Machine-learning estimates, not calculations

With ML-estimated r²SCAN+rVV10, we obtain for R-3c Ga2O3(01-12) on C2/c LuNbO4(010) a work of interfacial separation of 1.89 J m⁻². With ML-estimated r²SCAN+rVV10, we obtain for Ir2Si(001) grown on AlP(110) (remark: this method failed a lab check: work of separation) a work of interfacial separation of 2.65 J m⁻². With ML-estimated r²SCAN+rVV10, we obtain for Ni(111) on top of rock salt-type HfN(001) (remark: this method has passed no lab check, and failed one on pairs that react) a work of separation (WoS) of 3.67 J m⁻². Calculations on Ge(110) grown on LaCrO3(001) with ML-estimated r²SCAN+rVV10 yield a work of interfacial separation of 1.51 J m⁻². Calculations on I4/mcm Hf2Ge(112) on I41/amd TiO2(101) with ML-estimated r²SCAN+rVV10 (remark: this method failed a lab check: work of separation) yield a work of interfacial separation of 2.24 J m⁻². Calculations on Fm-3m Co2MnAl(111) on P63/mmc Ti2GaN(0001) with ML-estimated r²SCAN+rVV10 yield a work of interfacial separation of 5.01 J m⁻². With ML-estimated r²SCAN+rVV10, we obtain for Ti(0001) grown on Pd2Si(0001) a work of interfacial separation of 4.15 J m⁻². Calculations on YVO4(100) grown on TlBiS2(0001) with ML-estimated r²SCAN+rVV10 yield a work of interfacial separation of 0.3 J m⁻². Calculations on P-3m1 HfTe2(0001) on P63/m Ba4Ta2O9(0001) with ML-estimated r²SCAN+rVV10 (remark: this method failed a lab check: work of separation) yield a work of interfacial separation of 0.32 J m⁻². With ML-estimated r²SCAN+rVV10, we obtain for ZnTe(110) grown on BaAgP(10-12) a work of interfacial separation of 0.97 J m⁻². With ML-estimated r²SCAN+rVV10, we obtain for Pm-3m FeNi3(111) on P-3m1 Ag2F(10-10) a work of interfacial separation of 2.02 J m⁻². Calculations on TaB2(10-11) grown on Sr2NI(10-14) with ML-estimated r²SCAN+rVV10 (remark: this method failed a lab check: work of separation) yield a work of interfacial separation of 0.86 J m⁻². With ML-estimated r²SCAN+rVV10, we obtain for BiOBr(001) grown on La2SiO5(10-1) a work of interfacial separation of 0.3 J m⁻². With ML-estimated r²SCAN+rVV10, we obtain for Pt3Sn(111) on top of Al-terminated 211 MAX-type Ti2AlN(0001) (remark: this method has passed no lab check, and failed one on pairs that react) a work of separation (WoS) of 3.81 J m⁻². With ML-estimated r²SCAN+rVV10, we obtain for TiN(001) on top of anti-CdI2-type Nb2C(0001) (remark: this method has passed no lab check, and failed one on pairs that react) a work of separation (WoS) of 3.04 J m⁻². Calculations on BaMg2Sb2(0001) grown on SrCuAs(0001) with ML-estimated r²SCAN+rVV10 yield a work of interfacial separation of 1.25 J m⁻².